Surrogate-model predictions

HfZrO4 in Pc, vacancy left by a missing Zr atom adjacent to the Fe_Hf substitutional defect, an ordered alloy / ML-HSE06 (remark: shallow levels aren't counted) / thermodynamic +1/0 level above the valence band 0.77 eV
zincite (ZnO), complex of Lu in place of one Zn atom and Re in place of one Zn atom / ML-predicted HSE06 (remark: shallow levels aren't counted) / +4/+3 level relative to the VBM 0.65 eV
diamond-cubic Ge in Fd-3m, V_Ge-C_i pair / ML-predicted HSE06 (remark: shallow levels aren't counted) / transition level above valence band (+1/0) 0.07 eV
monoclinic ZrO2, interstitial N atom directly beside Ca at a site normally held by Zr / ML-HSE06 (remark: shallow levels aren't counted) / +3/+1 transition level relative to the CBM (downward) 4.47 eV
rutile TiO2, nearest-neighbour configuration of an interstitial F atom and Sc at a site normally held by Ti / ML-predicted HSE06 / charge-conserving binding energy for Sc_Ti(-1) + F_i(+1) → Sc_Ti–F_i(0) 0.46 eV
alpha-quartz GeO2 in P3121, B on Ge's site next to Ga on Ge's site / ML-predicted HSE06 / fixed-charge binding energy (q = -1) 0.59 eV
wurtzite AlN in P63mc, Hf atom occupying an Al site beside Fe at an Al site / estimated HSE06 / fixed-charge binding energy for Fe_Al(0) + Hf_Al(+1) → Fe_Al–Hf_Al(+1) 0.09 eV
Cu2O, Ga_i [+3], cuprite / ML-estimated r2SCAN / activation energy for migration 0.58 eV
4H-SiC, sulfur replacing a silicon atom next to tantalum substituting for silicon / ML-HSE06 / binding energy (positive if they attract) (Fermi level at mid-gap) -0.29 eV
β-Si3N4, complex of Ge at a Si site and Y replacing a Si atom / estimated HSE06 / binding energy for Ge_Si(0) + Y_Si(+1) → Ge_Si–Y_Si(+1) 0.14 eV
antiferrodistortive SrTiO3, Sr vacancy adjacent to Hf at a site normally held by Ti / estimated HSE06 (remark: shallow levels aren't counted) / thermodynamic charge transition level (+1/0) from the valence band 0.55 eV
monoclinic Ga2O3, Cu at a site normally held by Ga as a nearest neighbour of the Zn_Ga substitutional defect / ML-estimated HSE06 / binding energy (positive if they attract) (Fermi level at the host's own trapped hole's level) 0.28 eV
rock-salt MgO, Sb-on-Mg substitution directly beside one Na atom in place of a host Mg atom / ML-predicted HSE06 (remark: shallow levels aren't counted) / position of the +1/0 level above the VBM 3.34 eV
monoclinic HfO2, Br on O's site next to interstitial Ni / ML-estimated HSE06 (remark: shallow levels aren't counted) / transition level above valence band (+6/+4) 0.14 eV
zinc-blende CdTe in F-43m, Mo on Cd's site next to Re on Cd's site / ML-predicted HSE06 / energy released by the reaction Mo_Cd(+1) + Re_Cd(+1) → Mo_Cd–Re_Cd(+2) -0.12 eV
zinc-blende GaAs, one Cu atom in an interstitial position immediately neighbouring F on the As sublattice / estimated HSE06 (remark: shallow levels aren't counted) / transition level above valence band (+1/-1) 0.92 eV